Estimates, from a fitted model

For each compound: ML-estimated band gap [eV]; ML-estimated point of fusion [K]
MnZn2O4 is 2.01 1551
Na6Ta2.16Nb1.84S22 is 1.88 869
Sc3Cr0.4Ga0.6O6 is 4.11 2372
Cs2HfBr2Cl4 is 4.71 1046
Ga0.89Al0.11Mo4Se8 is 0.56 1540
MgCd1.94Mn0.06ZnTe4 is 2.09 1207
Sn2GdAlSe5 is 1.28 1151
Cu0.7Zn0.3O is 1.38 1386